Calculated results with some random noise added

Q: What does approximate HSE06 give for the Zr_Hf-La_Hf associate in ferroelectric orthorhombic HfO2 (remark: the host may rearrange around La_Hf–Zr_Hf(+1))?
A: The (+1/0) donor level above the valence band is 0.62 eV.

Q: What does approximate HSE06 give for the Zn_Ga-Fe_Ga associate in monoclinic Ga2O3?
A: The (+2/+1) double donor level above the valence band is -0.09 eV.

Task: estimate the approximate HSE06 result for the N_O-Ca_Zr associate in baddeleyite (ZrO2) (remark: the host may rearrange around Ca_Zr–N_O(0)).
Answer: (+1/0) donor level above the valence band 1.96 eV

Task: estimate the approximate HSE06 result for the O_C-N_C associate in 4H-SiC.
Answer: (+3/+2) triple donor level above the valence band 1.35 eV

Task: estimate the approximate HSE06 result for the O_i-F_O associate in hexagonal La2O3 in P-3m1, trigonal (remark: the host may rearrange around F_O–O_i(+2); the host may rearrange around F_O–O_i(+1)).
Answer: (+2/+1) double donor level above the valence band -0.17 eV

Task: estimate the approximate HSE06 result for the O_i-Ge_Si associate in beta-Si3N4 in P63/m, hexagonal (remark: the host may rearrange around Ge_Si–O_i(-2)).
Answer: (0/−2) transition level above the valence band 2.41 eV

Task: estimate the approximate HSE06 result for Li on Zn's site next to a vacancy of Ga in InGaZnO4 in P2/m (an ordered alloy) (remark: Li_Zn–v_Ga(-3) can rearrange into a lower defect; Li_Zn–v_Ga(-4) can rearrange into a lower defect; Li_Zn–v_Ga(-4) may not be converged; Li_Zn–v_Ga can rearrange into a lower defect).
Answer: (−3/−4) transition level above the valence band 2.6 eV

Task: estimate the approximate HSE06 result for C on O's site next to Mg on Al's site in α-Al2O3 in R-3c (remark: the host may rearrange around C_O–Mg_Al(+3)).
Answer: (+3/+2) triple donor level above the valence band 2.45 eV

Q: What does approximate HSE06 give for the Vac_Al-Ca_Al associate in AlN (remark: Ca_Al–v_Al(-4) may not be converged; Ca_Al–v_Al can rearrange into a lower defect)?
A: The (−3/−4) transition level above the valence band is 3.5 eV.

Task: estimate the approximate HSE06 result for the O_C-Mg_C associate in cubic diamond (C).
Answer: (+1/0) donor level above the valence band 1.6 eV

Task: estimate the approximate HSE06 result for the Vac_Ga-Si_Ga associate in GaN.
Answer: (0/−1) acceptor level above the valence band 1.5 eV

Task: estimate the approximate HSE06 result for the H_i-Mo_W associate in 2H-WS2.
Answer: (+1/0) donor level above the valence band 0.97 eV

Q: What does approximate HSE06 give for interstitial F next to interstitial F in bixbyite In2O3 in Ia-3 (remark: F_i–F_i(+1) can rearrange into a lower defect; F_i–F_i(0) can rearrange into a lower defect; F_i–F_i can rearrange into a lower defect)?
A: The (+1/0) donor level above the valence band is -0.06 eV.

Q: What does approximate HSE06 give for Ga on Sn's site in rutile SnO2 in P42/mnm?
A: The (0/−1) acceptor level above the valence band is 0.51 eV.

Q: What does approximate HSE06 give for the H_i-Vac_O associate in zircon-type HfSiO4 (remark: the atom fills the vacancy)?
A: The (+1/−1) transition level above the valence band is 5.09 eV.

Task: estimate the approximate HSE06 result for the Vac_N-Si_B associate in BN in F-43m, cubic.
Answer: (0/−1) acceptor level above the valence band 3.9 eV